Neural-network predictions for possibly hypothetical materials (not calculations):

Q: What does ML-r2SCAN give for AuCaCuGaZn in Imm2?
A: The highest plasma frequency is 6.39 eV.

Q: What does ML-r²SCAN+rVV10 give for the (001) surface of MgCd3Te4 in I-42m?
A: The tensile surface stress averaged over directions is 0.07 N/m.

Task: estimate the ML-r²SCAN+rVV10 result for CoCrRb2Se4 in Fddd.
Answer: electron density of states mass 4.8 m_e

Q: What does ML-r²SCAN+rVV10 shifted to the HSE06 gap give for KLiMgS2 in I-4m2?
A: The refractive index at 589 nm (along c) is 1.98.

Task: estimate the ML-r2SCAN result for K2O3Pb in Cmc2_1.
Answer: hole Frohlich coupling 8.8

Task: estimate the ML-r2SCAN result for AgCu2Zn6 in I4/mcm.
Answer: interband ε2 (5 eV) 3.55

Q: What does ML-r²SCAN+rVV10 with HSE06 band edges give for an InSe (0001) (P6_3/mmc)/Si2N2O (100) (Cmc2_1) stack?
A: The conduction offset (film less substrate) is -2.43 eV.

Q: What does ML-r²SCAN+rVV10 shifted to the HSE06 gap give for AlS2Tl in I4/mcm?
A: The refractive index at 589 nm (along c) is 2.91.

Task: estimate the ML-r2SCAN result for Al8Cu15Pd5Sr4 in P4/mmm.
Answer: lowest plasmon 12.4 eV

Task: estimate the ML-r2SCAN result for N7NaP4 in C2.
Answer: net magnetic moment 0.000 μB per atom

Task: estimate the ML-r²SCAN with HSE06 band edges result for the CuSe2–ZnO (10-10) interface (remark: this method failed a lab check).
Answer: hole barrier 1.81 eV

Task: estimate the ML-r2SCAN result for Sc2CrWO8 in Cmmm.
Answer: distance to the next conduction band of its spin 1.29 eV